Estimated by a model fitted to DFT

[ML-predicted r2SCAN+rVV10] monoclinic Ga2Se3(010) with a tetragonal HgCdTe2(001) [zincblende (100)] overlayer: work of separation = 0.3 J/m²
[ML-predicted r2SCAN+rVV10] P63/mmc InSe(0001) on P-3m1 Mg3Sb2(0001): work of separation = 0.4 J/m²
[ML-predicted r2SCAN+rVV10] cubic RbBr(110) with a trigonal BiPO4(10-10) overlayer: work of separation = 0.4 J/m²
[ML-predicted r2SCAN+rVV10] CuZn(110) in contact with TiN(001) (remark: this method has passed no lab check, and failed one on pairs that react): work of separation = 1.7 J/m²
[ML-predicted r2SCAN+rVV10] tetragonal Ir3Si(110) with a tetragonal Hf2Ge(211) overlayer: work of separation = 5.7 J/m²
[ML-predicted r2SCAN+rVV10] trigonal BaMg2Sb2(0001) with a tetragonal Ba2SnO4(001) overlayer: work of separation = 1 J/m²
[ML-predicted r2SCAN+rVV10] marcasite-type NiSb2(010) with a hexagonal YB2(10-11) overlayer: work of separation = 1.7 J/m²
[ML-predicted r2SCAN+rVV10] hexagonal Co(10-10) with a monoclinic Co2Al9(101) overlayer: work of separation = 3.8 J/m²
[ML-predicted r2SCAN+rVV10] trigonal MgCl2(0001) with a monoclinic Ni3Sn4(20-1) overlayer (remark: this method failed a lab check: work of separation): work of separation = 0.2 J/m²
[ML-predicted r2SCAN+rVV10] orthorhombic PbCl2(101) with an orthorhombic RuB2(100) overlayer (remark: this method failed a lab check: work of separation): work of separation = 0.9 J/m²
[ML-predicted r2SCAN+rVV10] orthorhombic Sr3As4(110) with a tetragonal Cu2ZnSiTe4(001) overlayer: work of separation = 0.8 J/m²
[ML-predicted r2SCAN+rVV10] L12 ThRh3(110) with an orthorhombic Ru5Si3(110) overlayer: work of separation = 4.9 J/m²